Estimates from a network trained on simulations for known or invented materials (not simulated directly):

ML-r²SCAN+rVV10 run on ZrW2O8 (zirconium tungstate) [P-3m1], neutral tungsten vacancy, W-rich finished: Δμ_tot = 0.14 μB
ML-r2SCAN run on BaSbF6 [P-1], neutral barium vacancy, Ba-rich finished: Δμ_tot = -0.06 μB
ML-r2SCAN run on Bi2ScMgO [P4/mmm], neutral bismuth vacancy, Bi-rich finished: Δμ_tot = -0.01 μB
ML-r2SCAN run on Sc2Ti2N3 [R-3m], neutral nitrogen vacancy, N-rich finished: Δμ_tot = 0.00 μB
ML-r2SCAN run on Hf5Si4 [P41212], neutral silicon vacancy, Si-rich finished: Δμ_tot = -0.01 μB
ML-r2SCAN run on NiTa3 [Pnma], neutral nickel vacancy, Ni-rich finished: Δμ_tot = -0.01 μB
ML-r2SCAN run on YGa3O6 [C2/c], neutral oxygen vacancy, O-rich finished: Δμ_tot = 0.00 μB
ML-r2SCAN run on C15 YPt2, neutral yttrium vacancy, Y-rich finished: Δμ_tot = -0.01 μB
ML-r2SCAN run on ZrAg2P2 [P-3m1], neutral phosphorus vacancy, P-rich finished: Δμ_tot = 0.01 μB
ML-r2SCAN run on YSn3Si2 [Imma], neutral Sn vacancy, Sn-rich finished: Δμ_tot = 0.00 μB
ML-r2SCAN run on La3Mg3Al12Si7Rh5 [Fd-3m], neutral magnesium vacancy, Mg-rich finished: Δμ_tot = 0.00 μB
ML-r2SCAN run on Zn2Ga15Fe2Co3 [I4/mcm], neutral Co vacancy, Co-rich finished: Δμ_tot = 0.00 μB
ML-r²SCAN+rVV10 run on GeCd2 [P21/c], neutral Ge vacancy, Ge-rich finished: Δμ_tot = 0.00 μB
ML-r2SCAN run on CsNi3PdPt3 [I4/m], neutral Pd vacancy, Pd-rich finished: Δμ_tot = -0.19 μB
ML-r2SCAN run on MoO3 (molybdic anhydride) [Pbcn], neutral oxygen vacancy, O-rich finished: Δμ_tot = 0.04 μB
ML-r2SCAN run on Sr3(BO3)As [P63/mmc], neutral arsenic vacancy, As-rich finished: Δμ_tot = 0.97 μB
ML-r2SCAN run on ZrO2 [Pbca], neutral Zr vacancy, Zr-rich finished: Δμ_tot = 0.55 μB
ML-r2SCAN run on GaIrP [P-62m], neutral Ir vacancy, Ir-rich finished: Δμ_tot = 0.00 μB
ML-r2SCAN run on La3Pd4Al4 [Immm], neutral lanthanum vacancy, La-rich finished: Δμ_tot = 0.00 μB
ML-r2SCAN run on Pd3Si2 [P-3m1], neutral silicon vacancy, Si-rich finished: Δμ_tot = 0.00 μB
ML-r2SCAN run on Cu2Cr3NiTe8 [Pmna], neutral copper vacancy, Cu-rich finished: Δμ_tot = -0.09 μB
ML-r2SCAN run on Sr2O3 [P21/c], neutral strontium vacancy, Sr-rich finished: Δμ_tot = 2.06 μB
ML-r2SCAN run on Al2Mo3O12 [Pbcn], neutral Mo vacancy, Mo-rich finished: Δμ_tot = 0.14 μB
ML-r2SCAN run on Nb5Se4 [C2/m], neutral selenium vacancy, Se-rich finished: Δμ_tot = 0.00 μB